Approximate values from a learned model for possibly hypothetical materials:

With ML-DFT-r2SCAN, we obtain for monoclinic WMgLaKO6 (space group Pc, No. 7) a me* of 3.0 m0.
Calculations on monoclinic GaRb3Se3 (space group C2/m, No. 12) with ML-DFT-r2SCAN yield an electronic dielectric permittivity εel (r2SCAN meta-GGA) of 3.67.
With ML-DFT-r2SCAN, we obtain for ScMnCu4Ga2 (space group P4/mmm) a bulk elastic modulus of 120 GPa.
With ML-DFT-r2SCAN, we obtain for rhombohedral Pd8Co3FeV2 (space group R-3m, No. 166) a formation energy per atom of -0.12 eV atom⁻¹.